# Machine-learning estimates for materials that may not exist (not first-principles results)

crystal & space group & case & functional & remark & result \\
\hline
Cu(111)–rock salt-type BaO(001) interface & - & - & ML-r2SCAN+rVV10 with HSE06 band edges & - & electron barrier 1.7 eV \\
Pb$_4$BAs$_3$O$_{13}$ & R3m & - & ML-r2SCAN & - & mean electron effective mass 0.8 electron masses \\
W$_3$TaN & P4/nmm & - & ML-r2SCAN & - & predicted band gap 0.0 eV \\
InGe$_3$ & Pmma & - & ML-r2SCAN & - & shear modulus 33 GPa \\
Im-3m Na(100) on I-42d ZnGeAs2(110) & - & - & ML-r2SCAN+rVV10 & this method failed a lab check & work of separation 1.1 J/m² \\
In$_2$Zn$_6$Zr$_5$Hf$_3$ & I4/m & (121)-oriented surface & ML-r2SCAN & - & work function 4.2 eV \\
Sc(0001)–SiC(10$\bar{1}$0) (4H type) interface & - & - & ML-r2SCAN+rVV10 with HSE06 band edges & - & electron barrier 1.5 eV \\
CoK$_2$LuO$_2$ & I4/mmm & - & ML-r2SCAN and HSE06 & - & electronic permittivity 4.0 \\
Sb(0001)–rhombohedral trifluoride-type AlF$_3$(10$\bar{1}$0) interface & - & - & ML-r2SCAN+rVV10 & this method failed a lab check & work of separation 0.2 J/m² \\
ZrVSi in contact with ZnO(0001) & - & - & ML-r2SCAN with HSE06 band edges & this method failed a lab check & electron barrier -0.8 eV \\
amorphous Fe79Y21 & - & - & ML-r2SCAN & a learned potential made the glass & formation energy 0.1 eV/atom \\
Mg$_2$Au in contact with ZnO(0001) & - & - & ML-r2SCAN & - & interface energy -3.2 J/m² \\
SnNi$_2$Sb & P$\bar{6}$m2 & (11$\bar{2}$2)-oriented surface & ML-r2SCAN+rVV10 & - & surface energy 1.4 J/m² \\
Ca$_2$GdN$_3$ & P$\bar{3}$m1 & Va$_{N}^{×}$, N-rich limit & ML-r2SCAN & - & formation energy -0.1 eV \\
W$_2$Zr$_5$LiN$_6$ & P4/nmm & - & ML-r2SCAN, quasi-harmonic to first order & - & mean linear thermal expansion at 300 K by r2SCAN 7 10⁻⁶/K \\
AlGaTc$_4$Mn$_2$ & P4/mmm & (001)-oriented surface & ML-r2SCAN & - & surface energy 2.4 J/m² \\